Machine-learning estimates, not calculations

surrogate r²SCAN+rVV10 run on Fm-3m YH2(110) on top of R-3c LaAlO3(10-14) (remark: this method failed a lab check: work of separation) finished: work of separation = 1.6 J/m²
surrogate r²SCAN+rVV10 run on Pnma Ni2Si(100) on top of I-42d MgGeP2(001) (remark: this method failed a lab check: work of separation) finished: work of separation = 2.65 J/m²
surrogate r²SCAN+rVV10 run on P-31m SrSb2O6(10-12) on top of P42/nmc ZrO2(100) finished: work of separation = 2.08 J/m²
surrogate r²SCAN+rVV10 run on Pm-3m BaNbO3(110) on top of Pm-3m VTc(110) finished: work of separation = 2.4 J/m²
surrogate r²SCAN+rVV10 run on Fm-3m TaN(100) on top of Fm-3m TbTe(100) finished: work of separation = 1.25 J/m²
surrogate r²SCAN+rVV10 run on Fm-3m Au(110) on top of F-43m LiZnP(110) (remark: this method failed a lab check: work of separation) finished: work of separation = 1.71 J/m²
surrogate r²SCAN+rVV10 run on P42/mnm MoO2(100) on top of Pm-3m TmMg(100) finished: work of separation = 3.69 J/m²
surrogate r²SCAN+rVV10 run on Pm-3m Ba3SnO(100) on top of P6/mmm YB2(11-20) finished: work of separation = 1.66 J/m²
surrogate r²SCAN+rVV10 run on F-43m CdS(100) on R-3m RbTmO2(0001) finished: work of separation = 0.4 J/m²
surrogate r²SCAN+rVV10 run on I-42d CuGaSe2(101) on top of F-43m LiZnP(110) finished: work of separation = 0.67 J/m²
surrogate r²SCAN+rVV10 run on Fm-3m TiC(100) on top of I4/mmm MoSi2(001) finished: work of separation = 4.37 J/m²
surrogate r²SCAN+rVV10 run on Fddd TiGe2(001) on top of P-31c Ti6O(0001) finished: work of separation = 4.38 J/m²
surrogate r²SCAN+rVV10 run on P63/mmc Os(10-11) on top of P63/mmc Na3As(10-10) (remark: this method failed a lab check: work of separation) finished: work of separation = 1.63 J/m²
surrogate r²SCAN+rVV10 run on I4/mcm Zr2Ni(110) on top of Im-3m Na(111) finished: work of separation = 1.23 J/m²
surrogate r²SCAN+rVV10 run on Pm-3m TbHg(100) on top of Fm-3m BaSe(100) (remark: this method failed a lab check: work of separation) finished: work of separation = 0.89 J/m²
surrogate r²SCAN+rVV10 run on R-3m B6P(10-11) on P42/mnm MnO2(100) finished: work of separation = 3.27 J/m²
surrogate r²SCAN+rVV10 run on P6/mmm TaB2(10-11) on Fm-3m PbSe(111) (remark: this method failed a lab check: work of separation) finished: work of separation = 0.64 J/m²
surrogate r²SCAN+rVV10 run on Pm-3n Mo3Ge(111) on top of Fm-3m Cu(110) finished: work of separation = 4.05 J/m²
surrogate r²SCAN+rVV10 run on C2/c Cu6Sn5(001) on top of P4/nmm CaHCl(001) (remark: this method failed a lab check: work of separation) finished: work of separation = 0.27 J/m²
surrogate r²SCAN+rVV10 run on P42/mnm MgF2(100) on Pmmm KAuO2(011) finished: work of separation = 0.7 J/m²
surrogate r²SCAN+rVV10 run on P42/n Hf3Ge(100) on top of Pm-3m NbRh3(100) finished: work of separation = 4.97 J/m²
surrogate r²SCAN+rVV10 run on orthorhombic perovskite-structured CaTiO3(001)/Pd(001) interface (remark: this method failed a lab check: a work of adhesion's change between two substrates) finished: work of separation = 1.19 J/m²
surrogate r²SCAN+rVV10 run on Fm-3m Ir(100) on Fd-3m YRh2(111) finished: work of separation = 4.9 J/m²
surrogate r²SCAN+rVV10 run on P4/mmm CoPt(101) on top of R-3m NaErS2(10-11) (remark: this method failed a lab check: work of separation) finished: work of separation = 1.35 J/m²
surrogate r²SCAN+rVV10 run on sinoite-structured Si2N2O(010)/Ca(001) interface (remark: this method failed its lab check) finished: work of separation = 2.39 J/m²
surrogate r²SCAN+rVV10 run on P6/mmm ZrB2(10-11) on top of Pm-3m Cu3Au(111) finished: work of separation = 3.21 J/m²
surrogate r²SCAN+rVV10 run on P6/mmm LaZn5(11-21) on top of P4/mbm Nb3Si2(100) finished: work of separation = 3.34 J/m²
surrogate r²SCAN+rVV10 run on S-terminated 211 MAX-structured Ti2SC(0001)/Ca(001) interface (remark: this method has passed no lab check, and failed one on pairs that react) finished: work of separation = 2.67 J/m²
surrogate r²SCAN+rVV10 run on Pnma Ni2Si(001) on top of P4/nmm InBi(001) finished: work of separation = 1.35 J/m²
surrogate r²SCAN+rVV10 run on Fm-3m K2Te(110) on top of Pnma LaLuO3(001) finished: work of separation = 0.83 J/m²
surrogate r²SCAN+rVV10 run on P-62m TaN(10-10) on I4/mmm Ba2ZrS4(001) (remark: this method failed a lab check: work of separation) finished: work of separation = 2.36 J/m²
surrogate r²SCAN+rVV10 run on Im-3m Mo(110) on top of I41/amd YSi2(103) finished: work of separation = 3.58 J/m²